# Predictions of a model fitted to DFT (not first-principles results)

## SiPd on amorphous ZrO2
ML-r²SCAN results
remark: a learned potential made the glass; this method failed a lab check
effective work function: 4.05 eV

## MgCu2(110)/YPd3(110) stack
ML-r²SCAN+rVV10 results
remark: this method failed a lab check
work of separation per unit area: 3.49 J/m^2

## LaInS2 in P63/mmc
ML-r²SCAN+rVV10 results
mh*: 0.43 m_0

## AuCoV6(111) in #200
ML-r²SCAN results
surface energy γ: 2.70 J/m^2

## PaLaB2O6F2 in #8
ML-r²SCAN results
static εr: 13.5

## Sc3O2Cr2 in P42/mmc
ML-r²SCAN+rVV10 results
formation energy per atom: -1.87 eV per atom

## MgPdHf6(221) in #200
ML-GGA-PBEsol results
work function φ: 3.68 eV

## crystalline MoZrN2 on amorphous Al2O3 with 7 O/nm² between them
ML-r²SCAN results
remark: a learned potential made the glass; this method failed a lab check
effective work function: 5.38 eV

## ordered Cs3.5K0.5Bi2P3S13 in #4
ML-r²SCAN+rVV10 results
mh*: 5.7 m_0

## C4H6FKN2O6S in #2
ML-r²SCAN+rVV10 results
predicted electronic band gap: 4.36 eV

## Y58Ti42 metallic glass
ML-r²SCAN results
remark: a learned potential made the glass; the modulus is about 15% above a fully relaxed glass's
elastic modulus (E): 44.8 GPa

## ordered Mg0.2Zn0.8S(210) in #82, from the bulk band edges
ML-HSE results
E_vac − E_VBM: 6.84 eV

## Ni in #225, Rh in dilute solid solution
ML-r²SCAN results
enthalpy of solution from the pure element: 0.18 eV

## Ir2Ni9Na2O18 in #63
ML-r²SCAN+U results
predicted electronic band gap: 0.00 eV

## monolayer MoSi2N4 on Td-WTe2
ML-r²SCAN+rVV10 results
energy per unit area to separate the interface into unrelaxed slabs: 0.26 J/m^2

## Mg2GeS4 in Pnma, Li on Mg's site
ML-HSE results
remark: further charges may be stable
trap level Et − Ev (0/−1): 0.52 eV

## K2LiCdF6 in Fm-3m
ML-r²SCAN results
formation energy per atom: -2.61 eV per atom

## W3Se2S14 in #1
ML-r²SCAN results
isotopically pure average lattice thermal conductivity at 300 K (r2SCAN, BTE): 3.21 W/mK

## SmBS3(210) in #33, from the bulk band edges
ML-HSE results
remark: 4f levels left out
E_vac − E_VBM: 6.79 eV

## Sc5Hf6N13 in #186, paired Sc-on-N and N-on-Sc antisites, charge: 0
ML-r²SCAN results
formation energy of a close antisite pair: 8.79 eV

## AlN(0001) contacted by TaAl3
ML-r²SCAN results
energy per unit interface area: 1.91 J/m^2

## CuPd(110) on Nb2O5(100) (B-type pentoxide structure)
ML-r²SCAN+rVV10 with HSE06 band edges results
n-type Schottky barrier: 0.46 eV

## amorphous Se63Ge28Si9 oxide
ML-r²SCAN results
remark: a learned potential made the glass
static dielectric constant: 7.7

## 3C-SiC(110) contacted by Co
ML-r²SCAN results
energy per unit interface area: 2.78 J/m^2

## Rh5Si3 in #55
ML-r²SCAN results
shear modulus: 79 GPa

## GaAs2PbAu2Se2 in #4
ML-r²SCANh results
remark: without LO-TO splitting
highest-frequency Γ mode without LO–TO splitting: 250 1/cm

## interface of PbSnO3 with LaAlO3, (001) orientation, at the in-plane lattice constant of Ca0.5Pb0.5HfO3
an ML model of a dielectric-dependent hybrid + SOC results
remark: this method failed a lab check
band offset VBM(first layer) − VBM(second layer): 0.44 eV

## amorphous Cu86P14 oxynitride with 17% N
ML-r²SCAN results
remark: a learned potential made the glass
static dielectric constant: 12.8

## largely disordered HfTa/a-HfSiO4 interface, with 4.5 O/nm² at the interface
ML-r²SCAN results
remark: a learned potential made the glass
work per unit area to separate the interface without relaxation: 2.33 J/m^2

## ScAu on ZnS(001)
ML-r²SCAN results
energy per unit interface area: -0.80 J/m^2

## ZnBeRuY in #51
ML-r²SCAN+rVV10 results
predicted electronic band gap: 0.00 eV

## Mo2GaC(10-10)/PbSe(100) stack
ML-r²SCAN+rVV10 with HSE06 band edges results
remark: this method failed a lab check
n-type Schottky barrier: -0.32 eV